## Pt(001)/MgGa2O4(001) interface
ML-r2SCAN+rVV10 with HSE06 band edges results
Schottky barrier to the conduction band: 2.18 eV

## Mg8 Ni1 Sn2 in Immm, No. 71
ML-r2SCAN results
formation energy per atom: -0.10 eV atom⁻¹

## amorphous Nb72Mo28 oxide
ML-r2SCAN+rVV10 results
remark: a learned potential made the glass
mass density: 4.20 g/cm^3

## cubic LaPt2(100) deposited on cubic ZnTe(111)A, lattice match 4
ML-r2SCAN+rVV10 with HSE06 band edges results
remark: this method failed a lab check
Schottky barrier to the conduction band: 0.98 eV

## Pd2Ag3Au4 in C2/m
ML-r2SCAN results
Drude plasma frequency: 6.47 eV

## Cs2 I6 Se1 in Fm-3m, No. 225
ML-r2SCAN+rVV10 results
hole effective mass: 1.11 m_0

## Ge0.03125Si0.96875/Ge0.6875Si0.3125 heterojunction on Si(001)
ML-HSE06 + spin-orbit coupling results
remark: this method failed a lab check
barrier height for holes going from Si0.96875Ge0.03125 to Si0.3125Ge0.6875: -0.69 eV

## O4 Sn1 Te1 in Cmcm, No. 63, Te_i diffusion, ion charge: 1, path: the easiest
ML-HSE06 on a learned potential's paths results
activation barrier for hopping: 0.72 eV

## Mn3Ir in Immm, (001) surface
ML-r2SCAN results
CO adsorption energy (r2SCAN): -1.88 eV

## SrMn2O2 in C2/m
ML-r2SCAN results
formation energy per atom: -1.90 eV atom⁻¹

## amorphous Si90Sc10 oxide
ML-r2SCAN results
remark: a learned potential made the glass
predicted band gap including tail states: 4.82 eV

## Ag3GaCr2O6 in C2/m
ML-HSE06 results
predicted band gap: 2.69 eV

## Li2 Zr1 in I4/mmm, No. 139, neutral zirconium-site vacancy (VZr), μ_Zr at the Zr-rich limit
ML-r2SCAN results
formation energy E_f: 1.82 eV

## amorphous SiO2/HfO2 with a mixed-oxide dipole layer (50% Po, 50% Yb)
ML-r2SCAN results
remark: a learned potential made the glass; this method failed a lab check; the HfO2 is largely crystalline
threshold voltage shift: -0.693 V

## Gd7AlN8 in P212121
ML-r2SCAN results
predicted band gap: 0.88 eV

## Pd2 Y1 Zn1 in Fm-3m, No. 225
ML-PBEsol + spin-orbit coupling results
room-temperature resistivity: 23.8 μΩ-cm